At the ML-r2SCAN+rVV10 with HSE06 band edges level, an Ir(111)/HfSiO₄(100) (zircon type) stack shows an n-SBH of 3.27 eV. According to ML-r2SCAN+rVV10 with HSE06 band edges, a Bi(0001)/Li₃PO₄(110) (lithiophosphate type) stack has an n-SBH of 5.10 eV.